Values estimated by a neural network for real and hypothetical materials.

Calculations on amorphous In27Te59S14 with ML-r2SCAN+rVV10 (remark: a learned potential made the glass) yield a density of 5.51 g/cm^3. With ML-r2SCAN+rVV10, we obtain for Ba$_{46.5}$Mg$_{3.5}$O$_{50}$ glass (remark: a learned potential made the glass) a density of 5.43 g/cm^3. Calculations on Ta$_{11.3}$Te$_{10.7}$Ti$_{9.4}$O$_{68.6}$ glass with ML-r2SCAN+rVV10 (remark: a learned potential made the glass) yield a density of 5.93 g/cm^3. With ML-r²SCAN, we obtain for glassy MoTa (atomic ratio Mo:Ta = 81:19) (remark: a learned potential made the glass) a density of 11.27 g/cm^3. Calculations on Al$_{24.7}$Mg$_{16.2}$Ta$_{1.7}$O$_{57.4}$ glass with ML-r2SCAN+rVV10 (remark: a learned potential made the glass) yield a density of 3.39 g/cm^3. With ML-r2SCAN+rVV10, we obtain for amorphous Al58Ge17Co14Si11 oxynitride with 7% N (remark: a learned potential made the glass) a density of 3.62 g/cm^3. Calculations on amorphous Fe62Nb17Si21 with ML-r²SCAN (remark: a learned potential made the glass) yield a density of 7.25 g/cm^3. With ML-r²SCAN, we obtain for glassy FeCoB (atomic ratio Fe:Co:B = 80:15:5) (remark: a learned potential made the glass) a density of 7.73 g/cm^3. With ML-r2SCAN+rVV10, we obtain for AgAsS glass (atomic ratio Ag:As:S = 44:6:50) (remark: a learned potential made the glass) a density of 5.64 g/cm^3. Calculations on Te–Sc–O–N glass (32.8 at.% Te, 6.7 at.% Sc, 30.3 at.% O and 30.3 at.% N) with ML-r2SCAN+rVV10 (remark: a learned potential made the glass) yield a density of 5.00 g/cm^3. With ML-r2SCAN+rVV10, we obtain for amorphous Si56Mg44 oxynitride with 41% N (remark: a learned potential made the glass) a density of 2.87 g/cm^3. Calculations on Hf$_{22}$P$_{8.1}$Ga$_{2.3}$O$_{67.6}$ glass with ML-r2SCAN+rVV10 (remark: a learned potential made the glass) yield a density of 7.05 g/cm^3. Calculations on amorphous Nb81Si19 oxide with ML-r2SCAN+rVV10 (remark: a learned potential made the glass) yield a density of 3.76 g/cm^3. With ML-r²SCAN, we obtain for glassy IrFeZr (atomic ratio Ir:Fe:Zr = 66:24:10) (remark: a learned potential made the glass) a density of 14.71 g/cm^3. Calculations on In$_{22.4}$Sn$_{7.1}$Ga$_{5.9}$Zn$_{3.9}$O$_{60.6}$ glass with ML-r2SCAN+rVV10 (remark: a learned potential made the glass) yield a density of 6.54 g/cm^3. With ML-r2SCAN+rVV10, we obtain for Si$_{16.7}$Al$_{13.6}$P$_{4.5}$O$_{65.2}$ glass (remark: a learned potential made the glass) a density of 2.43 g/cm^3. With ML-r²SCAN, we obtain for glassy WCoCaSi (atomic ratio W:Co:Ca:Si = 57:14:13:16) (remark: a learned potential made the glass) a density of 12.11 g/cm^3. With ML-r2SCAN+rVV10, we obtain for Zn$_{24.8}$Ga$_{7.4}$Si$_{4.5}$W$_{4.5}$O$_{58.7}$ glass (remark: a learned potential made the glass) a density of 5.37 g/cm^3. With ML-r²SCAN, we obtain for amorphous Co50B24Ti26 (remark: a learned potential made the glass) a density of 6.94 g/cm^3. Calculations on amorphous Co54Fe34P12 with ML-r²SCAN (remark: a learned potential made the glass) yield a density of 7.98 g/cm^3. With ML-r2SCAN+rVV10, we obtain for SnSeS glass (atomic ratio Sn:Se:S = 24:49:27) (remark: a learned potential made the glass) a density of 4.22 g/cm^3. Calculations on amorphous Si79Al15B6 oxynitride with 40% N with ML-r2SCAN+rVV10 (remark: a learned potential made the glass) yield a density of 2.66 g/cm^3. With ML-r2SCAN+rVV10, we obtain for GaGeSe glass (atomic ratio Ga:Ge:Se = 21:38:41) (remark: a learned potential made the glass) a density of 4.95 g/cm^3. Calculations on InTeSe glass (atomic ratio In:Te:Se = 23:55:22) with ML-r2SCAN+rVV10 (remark: a learned potential made the glass) yield a density of 5.65 g/cm^3. Calculations on Y$_{18.9}$Zr$_{11.3}$B$_{7.5}$O$_{62.3}$ glass with ML-r2SCAN+rVV10 (remark: a learned potential made the glass) yield a density of 4.89 g/cm^3. Calculations on amorphous B83Ta17 oxide with ML-r2SCAN+rVV10 (remark: a learned potential made the glass) yield a density of 3.25 g/cm^3. Calculations on MgSbTe glass (atomic ratio Mg:Sb:Te = 35:17:48) with ML-r2SCAN+rVV10 (remark: a learned potential made the glass) yield a density of 4.79 g/cm^3. Calculations on Al$_{16.2}$Si$_{11.5}$Ti$_{8.3}$O$_{64}$ glass with ML-r2SCAN+rVV10 (remark: a learned potential made the glass) yield a density of 2.95 g/cm^3. Calculations on AgTeS glass (atomic ratio Ag:Te:S = 62:28:10) with ML-r2SCAN+rVV10 (remark: a learned potential made the glass) yield a density of 7.69 g/cm^3. Calculations on amorphous Co75Nb15Si10 with ML-r²SCAN (remark: a learned potential made the glass) yield a density of 8.49 g/cm^3. Calculations on amorphous C46B25Co20Mg9 with ML-r²SCAN (remark: a learned potential made the glass) yield a density of 4.95 g/cm^3. Calculations on glassy FeCrNiB (atomic ratio Fe:Cr:Ni:B = 77:9:3:11) with ML-r²SCAN (remark: a learned potential made the glass) yield a density of 7.43 g/cm^3.